Approximate values from a learned model for possibly hypothetical materials (not calculations)

Calculations on a PtTe contact on diamond(111) with ML-r2SCAN with HSE06 band edges (remark: this method failed a lab check) yield an E_c − E_F at the interface of 4.03 eV. Calculations on Te42Ga6Si52 glass with ML-r2SCAN+rVV10 (remark: a learned potential made the glass) yield a formation energy per atom of 0.05 eV/atom. With ML-DFT (r2SCAN), we obtain for BaCoIO6 (space group P-42c) an average lattice thermal conductivity κ_L at 300 K without isotope scattering (Boltzmann transport equation, r2SCAN) of 4.9 W/m·K. With ML-r2SCAN with HSE06 band edges, we obtain for a Li interstitial in scandium fluoride (space group P4/nmm) (at the chemical potential limit most favorable to the defect) (remark: further charges may be stable) a formation energy (E_F = E_g/2) of -2.25 eV. Calculations on Si0.68Al0.16B0.13Zr0.03O1.006N0.566 glass with ML-r2SCAN+rVV10 (remark: a learned potential made the glass) yield a Young's modulus (Y) of 125 GPa. Calculations on LiCu3Cd6Ga4S14 (space group P-1) with ML-DFT (r2SCAN) yield a formation energy per atom of -0.78 eV/atom. With ML-r2SCAN with hybrid band edges, we obtain for 1L-MoSe2 with an a-LaAlO3 overlayer (remark: a learned potential made the glass; this method failed a lab check) an electron tunneling barrier of 2.93 eV. With ML-DFT (r2SCAN), we obtain for Sc2ZrMoN4 (space group Pna21) a formation energy per atom of -1.74 eV/atom. With ML-r2SCAN, quasi-harmonic to first order, we obtain for Sr3Ti3Co3Ni7As10 (space group C2) a mean linear thermal expansion coefficient at 300 K from r2SCAN of 12.3 ppm/°C. With ML-r2SCAN+rVV10, we obtain for Nb2Se3(10-1) [P2_1/m]/Fe(111) [Im-3m] (remark: this method failed a lab check) a work per unit area to separate the interface into two free surfaces of 1.74 J m-2. Calculations on FeGa3(001) [P4_2/mnm]/BaTiO3(100) [P4mm] with ML-r2SCAN+rVV10 with HSE06 band edges yield a valence band offset (FeGa3 relative to BaTiO3) of 2.62 eV. Calculations on Sb13Ge3Te62S22 glass with an ML model of a learned potential yield a specific mass of 5.25 g/cc. Calculations on dilute-limit Ta incorporation in rhenium (space group P6_3/mmc) with ML-DFT (r2SCAN) yield a solution energy E_sol (elemental solute reference) of -0.34 eV. Calculations on Fe8NbHf2 (0 1 0) (space group C2/m) with ML-DFT (r2SCAN) yield a vacuum work function of 4.33 eV. Calculations on C8H5NO8U (space group C2/c) with ML-r2SCAN+rVV10 yield an average electron effective mass of 28 m_0. With ML-DFT (r2SCAN), we obtain for Pb2MgIrO6 (0 1 0) (space group C2/m) a vacuum work function of 5.02 eV. Calculations on NdTeAsSe2O10 (space group Cc) with ML-r2SCAN+rVV10 yield a hole effective mass of 5.2 m_0. Calculations on Al vacancy migration in AlHfBO5 (space group C2/c) (ion charge: 2, path: the easiest) with ML-HSE06 on a learned potential's paths yield an activation energy for migration of 1.90 eV. With ML-hybrid DFT (HSE06), we obtain for K2TlCeBr6 (space group Pnnm) an electronic contribution to the dielectric constant of 2.93. With ML-DFT (r2SCAN), we obtain for a V2C contact on GaSb(110) an areal energy density of the interface of 1.44 J m-2. With ML-DFT (r2SCAN), we obtain for Sr7Mo12O36(O2)2 (space group P-1) a compression modulus of 76 GPa. With ML-hybrid DFT (HSE06), we obtain for La2Se2S (space group Pnma) a predicted electronic band gap of 1.28 eV. With ML-r2SCAN with HSE06 band edges, we obtain for an YTe contact on β-Ga2O3(100) (remark: this method failed a lab check) an E_c − E_F at the interface of 0.10 eV. Calculations on Li3TbTe3 (space group R-3) with ML-DFT (r2SCAN) yield a G of 17.5 GPa.